# Learned estimates of DFT results for known or invented materials (not calculations)

Within ML-r²SCAN+rVV10, the (001) surface of AgGaSe2 (P-4m2) is found to have a tensile surface stress averaged over directions of 0.09 N/m.

Within ML-r²SCAN+rVV10, a (101) slab of AlCuTeS (Cc) is found to have a tensile surface stress averaged over directions of 0.36 N/m.

Within ML-DFT (r2SCAN), a (102) slab of YNi2SbO6 (P21/c) is found to have a tensile surface stress averaged over directions of 1.29 N/m.

A (10-1) slab of Al2Ba3P4 (C2/c) was studied in ML-DFT (r2SCAN), where its tensile surface stress averaged over directions equals 0.52 N/m.

Within ML-r²SCAN+rVV10, the (0001) surface of K6Na4Sn5H30O30 (R-3) is found to have a tensile surface stress averaged over directions of 0.04 N/m.

The (001) surface of HfSi2 (Fddd) was studied in ML-DFT (r2SCAN), where its tensile surface stress averaged over directions equals 2.63 N/m.

Within ML-DFT (r2SCAN), the (111) surface of BeH2 (P42/mnm) is found to have a tensile surface stress averaged over directions of 0.51 N/m.

Within ML-DFT (r2SCAN), a (010) slab of NiCu2O3 (P-1) is found to have a tensile surface stress averaged over directions of 2.06 N/m.